Estimated by a model fitted to DFT

cadmium telluride (space group #216), Cd-vacancy-assisted migration of Cd-site Y, zinc-blende, 1- charge state by ML-predicted DFT (r2SCAN) → migration barrier 1.24 eV